Machine-learning estimates for materials that may not exist

We ran ML-RPBE on As2Cd2O7(100) (space group C2/c) and found that its *OH adsorption energy ΔE from RPBE is 2.26 eV.
We ran ML-r2SCAN+rVV10 on TiGe2(111) [Fddd] with a Pt(100) [Fm-3m] overlayer (remark: this method failed a lab check) and found that its work of separation W_sep is 4.17 J m⁻².
When LaSc3Ge2 (space group P4/nmm) is calculated with ML-DFT-r2SCAN, the heat of formation is -0.76 eV per atom.
When TmHfN2 (space group P-3m1) is calculated with ML-DFT-r2SCAN, the ωp is 5.39 eV.